Estimates, from a fitted model

For each compound: ML-estimated temperature of fusion [K]; ML-estimated Debye temperature [K]; ML-estimated thermal conductivity [W/(m K)]; ML-estimated linear thermal expansion coefficient [10⁻⁶/K]; ML-estimated Young modulus [GPa]
AgSi2 is 1031 350 10.7 11 100
Cu2SiTe3 is 971 230 2.75 10 63
Ag2InAlTe4 is 1060 170 0.97 6.9 42.6
Cs2LiSb is 842 120 0.76 33 15.6
Te4Si5 is 965 220 2.95 13 42.4
CrBr4O is 530 150 1.37 25 21.2
Ca3S2Br2 is 1549 290 2.49 19 56
SmRb3Br6 is 1002 130 0.62 34 16.0